# Estimates from a network trained on simulations for real and hypothetical materials (not simulated directly)

At the ML-r2SCAN level, Ni₄InSn₃ (Pmmn, orthorhombic) shows a C12 of 93 GPa.
According to ML-r2SCAN, YMg₂AlSi (I4mm, tetragonal) has a C12 of 42 GPa.
At the ML-r2SCAN+U level, CrIrO₅ (C2/c, monoclinic) shows a C12 of 26 GPa.
At the ML-r2SCAN level, SrCaCd₂FeCo₃Ge₆ (R3m, rhombohedral) shows a C12 of 51 GPa.